This document contains no calculations or measurements, only machine-learned estimates of what each named method would give. Some random noise has been added.

We consider Ag on Ge's site next to interstitial F in diamond-cubic Ge (Fd-3m), for which the ML-DFT-HSE06 E_b (neutral pair from neutral constituents, > 0 is attractive) is about 0.7 eV.
The ML-DFT-r2SCAN prediction for the dopant segregation energy of FeGe on Ge(001) with gallium on the Ge sublattice at the interface (remark: an idealized interface) is -0.5 eV.
For a system consisting of Ta(110) on MoSi-ended Mo3Si(001) with oxygen at a dose of 3.2e14 cm^-2 between them (remark: this method has passed no lab check, and failed one on pairs that react), the ML-r2SCAN+rVV10 work of separation (relaxed, with the impurity staying on whichever surface gives the lower energy) is 3.4 J/m^2.
According to ML-DFT-HSE06, the binding energy (positive if they attract) (between neutral defects) for La on Ge's site next to interstitial Zn in zinc-blende SiGe (F-43m, an ordered alloy) equals 2.31 eV.
Property: pair stabilization energy (energy saved by combining two neutral defects into a neutral complex); system: a single silicon atom replacing Mo with niobium occupying one Mo site as its nearest neighbour in single-layer MoSe2; ML-DFT-HSE06 value: 1.1 eV.
Using ML-DFT-r2SCAN, we find that the segregation energy for the Na_i defect at the boundary between Si(001) and a film of amorphous Zr0.6Tm0.4O1.54N0.17 (remark: an idealized interface; a learned potential made the glass) is -4.2 eV.
At the ML-r2SCAN+rVV10 level, the relaxed separation work for the interface between Bi(0001) and Mo2N(100) containing 8.2e14 atoms/cm² of oxygen (remark: this method has passed no lab check, and failed one on pairs that react) is 0.5 J/m^2.
Result for a complex of a vacant oxygen site and a substitutional phosphorus impurity at the oxygen site in wurtzite OZn, ML-DFT-HSE06 level, binding energy (neutral pair from neutral constituents, energy cost of separating the pair): 0.9 eV.
ML-r2SCAN+rVV10 puts the work of adhesion (energy per area to part the interface into relaxed surfaces, leaving the impurity where the energy is lower) for the interface between Au(111) and Mo-ended Mo2B(001) containing chlorine at a dose of 1.1e15 cm^-2 (remark: this method has passed no lab check, and failed one on pairs that react) at 0.3 J/m^2.
Note on Na on Si's site next to interstitial B in ZrSiO4 (I41/amd): binding energy (positive if they attract) (between neutral defects) with ML-DFT-HSE06 is about 9.42 eV.
The entry for interstitial fluorine at the interface between Hf3Si2 (U3Si2 type) and Si(001) (remark: an idealized interface) records the ML-DFT-r2SCAN bulk-to-interface segregation energy as about -1.3 eV.
Property: relaxed separation work; system: an interface holding 9.3e14 hydrogen atoms per square centimetre between Ti(0001) and SnO2(110) (remark: not checked against measurements); ML-DFT-r2SCAN value: about 5.3 J/m^2.
The predicted segregation energy (best interface site versus semiconductor bulk, negative values favour pile-up) for a single chromium interstitial located at the Si(001)/YPd3 boundary (remark: an idealized interface), using ML-DFT-r2SCAN, is -1.45 eV.
The bulk-to-interface segregation energy for zinc on a host lattice site sitting between the VN film and the Si(110) surface (remark: an idealized interface), according to ML-DFT-r2SCAN, is -1.94 eV.
The ML-DFT-r2SCAN value of the bulk-to-interface segregation energy for an interface between Hf3Ge2 and Si(001) containing an interstitial copper atom (remark: an idealized interface) is about -1.1 eV.
